A fitted model's guesses for materials that may not exist (not first-principles results).

Formula & Space group & System & Theory & Remark & Result \\
\hline
Ta$_{8}$SiGeN$_{2}$O$_{2}$ & Cmcm & - & ML-r²SCAN & - & predicted band gap 0.00 eV \\
GdS$_{2}$ (gadolinium disulfide) & P4/nmm & (1 0 0) surface & ML-r2SCAN+rVV10 & - & surface energy 0.80 J/m² \\
SrHfO$_{3}$–Sr$_{0.5}$Ba$_{0.5}$ZrO$_{3}$ heterointerface grown on K$_{0.5}$Ag$_{0.5}$Ta$_{0.25}$Sb$_{0.75}$O$_{3}$(001) & - & - & an ML model of a dielectric-dependent hybrid + SOC & this method failed a lab check & electron barrier from the first layer into the second -0.81 eV \\
Na2ScAlSi4O12 & C2 & - & ML-HSE & - & formation energy -2.96 eV per atom \\